## tetragonal Cu2K4Cs2O5(100) [I4mm, #107]
ML-r2SCAN results
ionization potential: 2.22 eV

## triclinic AgAsO3(100) [P-1, #2]
ML-r2SCAN results
ionization potential: 6.38 eV